Estimated by a model fitted to DFT

[ML-HSE06] monoclinic ZrO2, C on O's site next to C on Zr's site (remark: shallow levels aren't counted): +4/+2 transition level relative to the CBM (downward) = 2.49 eV